Neural-network predictions for known or invented materials (not calculations):

SiO2/HfO2 (amorphous, oxide dipole layer with Yb/Sm = 75/25) by ML-r2SCAN (remark: a learned potential made the glass; this method failed a lab check; the HfO2 is largely crystalline) → ΔVT -0.323 V
amorphous SiO2/HfO2 with an oxide layer of 75% Yb and 25% Ga by ML-r2SCAN (remark: a learned potential made the glass; this method failed a lab check; the HfO2 is largely crystalline) → ΔVT -0.182 V
SiO2/HfO2 (amorphous, oxide dipole layer with B/Sr = 50/50) by ML-r2SCAN (remark: a learned potential made the glass; this method failed a lab check; the HfO2 is largely crystalline) → ΔVT -0.783 V
SiO2/HfO2 (amorphous, oxide dipole layer with Bi/Nb = 50/50) by ML-r2SCAN (remark: a learned potential made the glass; this method failed a lab check; the HfO2 is largely crystalline) → ΔVT -0.432 V
SiO2/HfO2 (amorphous, oxide dipole layer with W/Mg = 75/25) by ML-r2SCAN (remark: a learned potential made the glass; this method failed a lab check; the HfO2 is largely crystalline) → ΔVT -0.194 V
SiO2/HfO2 (amorphous, oxide dipole layer with Sc/Ge = 75/25) by ML-r2SCAN (remark: a learned potential made the glass; this method failed a lab check; the HfO2 is largely crystalline) → ΔVT -0.119 V
amorphous SiO2/HfO2 with an oxide layer of 75% Nd and 25% Zr by ML-r2SCAN (remark: a learned potential made the glass; this method failed a lab check; the HfO2 is largely crystalline) → ΔVT -0.464 V
a-SiO2/a-HfO2 interface with ScO_x interlayer (Sc dose 3.6×10¹⁴ cm⁻²) by ML-r2SCAN (remark: a learned potential made the glass; this method failed a lab check; the HfO2 is largely crystalline) → ΔVT -0.118 V
amorphous SiO2/HfO2 with an oxide layer of 50% La and 50% Ta by ML-r2SCAN (remark: a learned potential made the glass; this method failed a lab check; the HfO2 is largely crystalline) → ΔVT -0.363 V
SiO2/HfO2 (amorphous, oxide dipole layer with B/Y = 75/25) by ML-r2SCAN (remark: a learned potential made the glass; this method failed a lab check; the HfO2 is largely crystalline) → ΔVT -0.229 V
SiO2/HfO2 (amorphous, oxide dipole layer with La/Sc = 75/25) by ML-r2SCAN (remark: a learned potential made the glass; this method failed a lab check; the HfO2 is largely crystalline) → ΔVT -0.540 V
SiO2/HfO2 (amorphous, oxide dipole layer with La/Nb = 75/25) by ML-r2SCAN (remark: a learned potential made the glass; this method failed a lab check; the HfO2 is largely crystalline) → ΔVT -0.504 V
SiO2/HfO2 (amorphous, oxide dipole layer with Be/Sr = 75/25) by ML-r2SCAN (remark: a learned potential made the glass; this method failed a lab check; the HfO2 is largely crystalline) → ΔVT -0.315 V
a-SiO2/a-HfO2 interface with InO_x interlayer (In dose 10.9×10¹⁴ cm⁻²) by ML-r2SCAN (remark: a learned potential made the glass; this method failed a lab check; the HfO2 is largely crystalline) → ΔVT -0.168 V
a-SiO2/a-HfO2 (oxide layer: 50% P + 50% V, 10.9×10¹⁴ cations/cm²) by ML-r2SCAN (remark: a learned potential made the glass; this method failed a lab check; the HfO2 is largely crystalline) → ΔVT -0.387 V
a-SiO2/a-HfO2 interface with RaO_x interlayer (Ra dose 3.6×10¹⁴ cm⁻²) by ML-r2SCAN (remark: a learned potential made the glass; this method failed a lab check; the HfO2 is largely crystalline) → ΔVT -1.120 V
SiO2/HfO2 (amorphous, oxide dipole layer with Ac/Zr = 50/50) by ML-r2SCAN (remark: a learned potential made the glass; this method failed a lab check; the HfO2 is largely crystalline) → ΔVT -0.408 V
a-SiO2/a-HfO2 (oxide layer: 50% Gd + 50% W, 10.9×10¹⁴ cations/cm²) by ML-r2SCAN (remark: a learned potential made the glass; this method failed a lab check; the HfO2 is largely crystalline) → ΔVT -0.251 V
amorphous SiO2/HfO2 with an oxide layer of 75% Yb and 25% Lu by ML-r2SCAN (remark: a learned potential made the glass; this method failed a lab check; the HfO2 is largely crystalline) → ΔVT -0.262 V
SiO2/HfO2 (amorphous, oxide dipole layer with Ta/Ag = 75/25) by ML-r2SCAN (remark: a learned potential made the glass; this method failed a lab check; the HfO2 is largely crystalline) → ΔVT -0.496 V
SiO2/HfO2 (amorphous, oxide dipole layer with Ca/Mo = 50/50) by ML-r2SCAN (remark: a learned potential made the glass; this method failed a lab check; the HfO2 is largely crystalline) → ΔVT -0.518 V
SiO2/HfO2 (amorphous, oxide dipole layer with Ce/Eu = 75/25) by ML-r2SCAN (remark: a learned potential made the glass; this method failed a lab check; the HfO2 is largely crystalline) → ΔVT -0.465 V
SiO2/HfO2 (amorphous, oxide dipole layer with B/Ca = 75/25) by ML-r2SCAN (remark: a learned potential made the glass; this method failed a lab check; the HfO2 is largely crystalline) → ΔVT -0.463 V